Machine-learning estimates, not calculations

Calculations on a Pt2Ge3 (100)/LaYO3 (001) junction with ML-predicted r²SCAN+rVV10 (remark: this method failed a lab check: work of separation) yield an interfacial work of separation of 1.5 J/m2.
Calculations on P6/mmm YB2(11-20) on Pnma CaSnO3(010) with ML-predicted r²SCAN+rVV10 (remark: this method failed a lab check: work of separation) yield an interfacial work of separation of 2.7 J/m2.
Calculations on a NbP (001)/BAs (110) junction with ML-predicted r²SCAN+rVV10 (remark: this method failed a lab check: work of separation) yield an interfacial work of separation of 3.4 J/m2.
Calculations on a Ru (10-10)/SrF2 (110) junction with ML-predicted r²SCAN+rVV10 (remark: this method failed a lab check: work of separation) yield an interfacial work of separation of 0.7 J/m2.
Calculations on Ba (110) in contact with ZrSi2 (001) with ML-predicted r²SCAN+rVV10 (remark: this method has passed no lab check, and failed one on pairs that react) yield an interfacial work of separation of 1.5 J/m2.
With ML-predicted r²SCAN+rVV10, we obtain for Pm-3m ZrIr3(100) on P4/mmm MnPt(101) an interfacial work of separation of 4.7 J/m2.
With ML-predicted r²SCAN+rVV10, we obtain for a Sc2O3 (100)/PbTe (100) junction an interfacial work of separation of 1 J/m2.
With ML-predicted r²SCAN+rVV10, we obtain for a V (110)/tetragonal MoO2 (100) junction an interfacial work of separation of 4.5 J/m2.
With ML-predicted r²SCAN+rVV10, we obtain for a BaPd (010)/Ba3W2O9 (11-20) junction (remark: this method failed a lab check: work of separation) an interfacial work of separation of 0.7 J/m2.
Calculations on a Co2FeAl (110)/FeAs2 (001) junction with ML-predicted r²SCAN+rVV10 (remark: this method failed a lab check: work of separation) yield an interfacial work of separation of 3.1 J/m2.
With ML-predicted r²SCAN+rVV10, we obtain for a NaBr (100)/BaMg2Sb2 (0001) junction an interfacial work of separation of 0.4 J/m2.
With ML-predicted r²SCAN+rVV10, we obtain for a NbGe2 (10-10)/Fe3C (010) junction an interfacial work of separation of 3.7 J/m2.
Calculations on a ZrIr3 (100)/Cu2HgSiTe4 (001) junction with ML-predicted r²SCAN+rVV10 (remark: this method failed a lab check: work of separation) yield an interfacial work of separation of 2.6 J/m2.
With ML-predicted r²SCAN+rVV10, we obtain for an Al (100)/Ba3As14 (010) junction (remark: this method failed a lab check: work of separation) an interfacial work of separation of 0.6 J/m2.
Calculations on an Ir2P (111)/CaTi2O4 (001) junction with ML-predicted r²SCAN+rVV10 yield an interfacial work of separation of 1.9 J/m2.
With ML-predicted r²SCAN+rVV10, we obtain for a NbGe2 (10-10)/Li (100) junction an interfacial work of separation of 2.2 J/m2.
With ML-predicted r²SCAN+rVV10, we obtain for a SrNb4O6 (001)/Mo2N (100) junction an interfacial work of separation of 2.4 J/m2.
With ML-predicted r²SCAN+rVV10, we obtain for an Ir3Ge7 (110)/In4Te3 (010) junction (remark: this method failed a lab check: work of separation) an interfacial work of separation of 0.8 J/m2.
Calculations on P63mc InN(11-20) on Fm-3m HgF2(110) with ML-predicted r²SCAN+rVV10 yield an interfacial work of separation of 1.9 J/m2.
With ML-predicted r²SCAN+rVV10, we obtain for a Mo3B2 (100)/BaZnO2 (01-12) junction (remark: this method failed a lab check: work of separation) an interfacial work of separation of 2.4 J/m2.
Calculations on a ScTaO4 (110)/InAs (110) junction with ML-predicted r²SCAN+rVV10 yield an interfacial work of separation of 0.5 J/m2.
Calculations on a Ni (100)/Be (0001) junction with ML-predicted r²SCAN+rVV10 yield an interfacial work of separation of 4.8 J/m2.
With ML-predicted r²SCAN+rVV10, we obtain for a CdSiAs2 (110)/GeS (100) junction an interfacial work of separation of 0.3 J/m2.
Calculations on a Sb2TeSe2 (0001)/CsPbF3 (100) junction with ML-predicted r²SCAN+rVV10 yield an interfacial work of separation of 0.2 J/m2.
Calculations on a TmMg (100)/YB2 (11-20) junction with ML-predicted r²SCAN+rVV10 yield an interfacial work of separation of 2.7 J/m2.
Calculations on a Bi2O3 (10-1)/Si (110) junction with ML-predicted r²SCAN+rVV10 yield an interfacial work of separation of 0.9 J/m2.
Calculations on Cmcm LaRh(111) on P42/mnm IrO2(101) with ML-predicted r²SCAN+rVV10 yield an interfacial work of separation of 3.3 J/m2.
Calculations on a FePt (100)/VFeSb (100) junction with ML-predicted r²SCAN+rVV10 (remark: this method failed a lab check: work of separation) yield an interfacial work of separation of 3.4 J/m2.
With ML-predicted r²SCAN+rVV10, we obtain for Pm-3m VTc(100) on C2/m CuAl(11-2) an interfacial work of separation of 4.3 J/m2.
Calculations on a NiAl (110)/cubic TaN (100) junction with ML-predicted r²SCAN+rVV10 yield an interfacial work of separation of 2.4 J/m2.
Calculations on a WC (11-20)/RbTbS2 (10-14) junction with ML-predicted r²SCAN+rVV10 (remark: this method failed a lab check: work of separation) yield an interfacial work of separation of 1.5 J/m2.
Calculations on Fm-3m YN(100) on Pnma Ca2Si(001) with ML-predicted r²SCAN+rVV10 yield an interfacial work of separation of 0.9 J/m2.